Estimates, from a fitted model

# ML-estimated thermal conductivity [W/(cm K)]; ML-estimated volume per atom [Å³]; ML-estimated formation energy [eV/atom]; ML-estimated melting point T_m [K]
AlO (aluminium(II) oxide) = 0.23 12.22 -2.8 1900
KNaIn2Se4 (I-42d) = 0.012 29.0 -1.0 1000
TbInSb = 0.15 26.6 -0.8 1500
Mg3In2Si3O12 = 0.042 10.56 -2.9 2100
BaLiAs = 0.020 26.9 -1.1 1400
CsGdMn2S3Te2 = 0.011 28.1 -1.3 1400
Mg8ScAgSn4Si = 0.09 22.5 -0.31 1100
GaOF = 0.13 10.78 -2.6 1700
Na3DySb2 = 0.015 27.4 -0.74 1300
LiAgS = 0.012 17.51 -0.78 1200
Cr1.78CuSn0.22S4 = 0.019 17.36 -0.78 1400
LaTlSe2 = 0.011 31.3 -1.6 1500
Ba3P2Al2B6Se20 = 0.009 24.5 -0.76 1000
GeTe0.9Se0.1 = 0.013 26.9 -0.21 850
Sr2In2S5 = 0.013 25.4 -1.5 1400
Al4Zn5Ge3O17 = 0.046 11.59 -2.5 1800
BeAl1.95Mo0.05O4 = 0.24 8.23 -3.4 2200
TlPb2Br5 (thallium dilead pentabromide) = 0.0036 31.2 -1.0 650
Ta1.8V0.2FeO6 = 0.030 11.46 -2.7 1900
O3S4 = 0.029 20.5 -0.72 300
CsFe1.9Zn0.1Te3 = 0.013 32.4 -0.50 1100
CaPdO3 = 0.063 11.24 -1.7 1600
CrSnTe3 = 0.012 28.8 -0.31 1000
Ca0.6Tm0.001Mo1.399O4 = 0.042 12.96 -2.4 1400